- rhombohedral Sr2RuN (R3m): ML-r²SCAN mass density 4.45 g/cm³